# Machine-learning estimates (not first-principles results)

trigonal ordered Ge0.75Si0.25O2 [#154], Mn substituting for Ge, in the growth that favours it most by ML-r²SCAN with HSE06 band edges (remark: further charges may be stable) -> formation energy ΔE_f with the Fermi level at the center of the bandgap 1.4 eV
orthorhombic Ca2SnO4 (calcium orthostannate) [#74], H interstitial by an ML model of the study of a defect (r²SCAN, against HSE06's band edges) (remark: further charges may be stable) -> defect formation energy at mid-gap under the most favorable growth conditions 0.2 eV
monoclinic MgSrP3O2N5 [#14], Li substituting for Mg, in the growth that favours it most by ML-r²SCAN with HSE06 band edges (remark: further charges may be stable) -> formation energy ΔE_f with the Fermi level at the center of the bandgap 0.1 eV
orthorhombic Sc2Se3 (scandium(III) selenide) [#70], F interstitial by an ML model of the study of a defect (r²SCAN, against HSE06's band edges) (remark: further charges may be stable) -> defect formation energy at mid-gap under the most favorable growth conditions 1.5 eV
tetragonal BeCd3Te4 [#121], N substituting for Te, in the growth that favours it most by ML-r²SCAN+rVV10 with HSE06 band edges (remark: further charges may be stable) -> formation energy ΔE_f with the Fermi level at the center of the bandgap 3.4 eV
monoclinic Mo2ZnO7 [#4], Re substituting for Mo by an ML model of the study of a defect (r²SCAN, against HSE06's band edges) (remark: further charges may be stable) -> defect formation energy at mid-gap under the most favorable growth conditions 0.8 eV
triclinic SiP2O7 (silicon pyrophosphate) [#2], vacancy on the O sublattice, in the growth that favours it most by ML-r²SCAN with HSE06 band edges (remark: further charges may be stable) -> formation energy ΔE_f with the Fermi level at the center of the bandgap 1.3 eV
cubic Sn2Ca6O [#225], H interstitial by an ML model of the study of a defect (r²SCAN, against HSE06's band edges) (remark: further charges may be stable) -> defect formation energy at mid-gap under the most favorable growth conditions 0.3 eV